formula; functional; remark; result
non-crystalline (HfO2)0.83(CaO)0.17; ML-r²SCAN with HSE06's shift; "a learned potential made the glass; this method failed a lab check"; estimated optical band gap Eg from the Tauc plot 5.56 eV
non-crystalline Zr37As30Te27Se6 (at.%); ML-r²SCAN+rVV10; a learned potential made the glass; formation energy per atom -0.73 eV/atom
monolayer SnS2 on Cu(100); ML-r²SCAN+rVV10; -; work of adhesion W_adh for rigid separation 3.89 J/m²
amorphous Te60Zr40 oxide; ML-r²SCAN with HSE06's shift; "a learned potential made the glass; this method failed a lab check"; estimated optical band gap Eg from the Tauc plot 3.80 eV